According to ML-r2SCAN, K3LaTe3 in P213 has a clamped-ion permittivity ε_∞ computed with the r2SCAN functional of 4.91. According to ML-r2SCAN, AuSr on amorphous ZrO2 with 2 O/nm² between them (remark: a learned potential made the glass) has an unrelaxed W_sep of 2.64 J/m². At the ML-r2SCAN on a learned potential's paths level, Ca diffusing interstitially in orthorhombic CaIrGa in Imma, orthorhombic (path: the easiest) shows a barrier height for migration of 0.36 eV. At the ML-HSE06 level, glassy germanium tantalum aluminum lanthanum oxynitride (Ge0.39Ta0.26Al0.24La0.11O1.649N0.204) (remark: a learned potential made the glass) shows an estimated band gap (tail states included) of 4.30 eV. At the ML-r2SCAN+rVV10 level, a film of BaMoO4(101) [I41/a] on ZrO2(001) [P42/nmc] (remark: this method failed a lab check) shows a work of separation W_sep of 0.68 J/m². According to ML-r2SCAN+rVV10 on a learned potential's paths, vacancy-mediated Zn self-diffusion in cubic ZnS in Fm-3m, cubic (ion charge: 2, path: the easiest) has a barrier height for migration of 0.81 eV. According to ML-r2SCAN+rVV10, the (021) surface of Ag2Mg4ScAlS8 in Cmmm has a surface energy γ of 0.69 J/m². According to ML-r2SCAN, Nb3Mg deposited on amorphous ZrO2, with 2 interfacial O atoms per nm² (remark: a learned potential made the glass) has an unrelaxed W_sep of 3.22 J/m². According to ML-r2SCAN, BaCaThAu3Bi4 in Cc has a modulus of rigidity (G) of 28.8 GPa. According to ML-r2SCAN+rVV10, a film of Pd2Si(10-10) [P-62m] on ZnAl2O4(111) [Fd-3m] (remark: this method failed a lab check) has a work of separation W_sep of 2.65 J/m². At the ML-r2SCAN+rVV10 level, glassy Se0.42In0.4S0.18 (remark: a learned potential made the glass) shows a formation energy per atom (E_form) of -0.58 eV per atom. According to ML-r2SCAN, platinum containing dissolved calcium at 650 kelvin has a GB segregation free energy of -0.80 eV. At the ML-r2SCAN+rVV10 with HSE06 band edges level, a film of VH2(110) [Fm-3m] on AlN(11-20) [P63mc] (remark: this method failed a lab check) shows an E_c − E_F at the interface of 2.65 eV. According to ML-r2SCAN, melt-quenched amorphous Ni0.59Ta0.25B0.16 (remark: a learned potential made the glass; the modulus is about 15% above a fully relaxed glass's) has an elastic modulus of 163 GPa. At the ML-r2SCAN level, F at infinite dilution in fcc Rh shows a solution energy relative to the elemental solute of 1.00 eV. According to ML-r2SCAN, orthorhombic CaAu5Zn2(012) in Immm, orthorhombic has a surface energy γ of 0.81 J/m². At the ML-r2SCAN+rVV10 level, Rh(111) on IrSi(011) (MnP structure) (remark: this method failed a lab check) shows a work of separation W_sep of 4.12 J/m². According to ML-HSE06, glassy Sb0.87Si0.13 (remark: a learned potential made the glass) has an estimated band gap (tail states excluded) of 1.31 eV. At the ML-HSE06 level, RbScSe2 in R3m shows an estimated band gap E_g of 2.26 eV. According to ML-HSE06, K3ZnGe2O9 in P21 has an estimated band gap E_g of 3.36 eV. According to an ML model of the study of adsorption in HSE06 (starting from r2SCAN's structures), rhombohedral Bi2Sn3Te6(0001) in R-3m, rhombohedral has a S adsorption energy (HSE06) of 1.11 eV. According to ML-r2SCAN, HfY on amorphous HfO2 with 2 O/nm² between them (remark: a learned potential made the glass; this method failed a lab check) has an EWF of 3.33 eV. According to ML-r2SCAN with HSE06 band edges, the ScIr/6H-SiC(000-1) contact (remark: this method failed a lab check) has an E_c − E_F at the interface of 1.53 eV. According to ML-r2SCAN+rVV10, orthorhombic MnYbTe2H in Pnma, orthorhombic (300 K) has a κ_lat without phonon-isotope scattering of 1.34 W/m-K.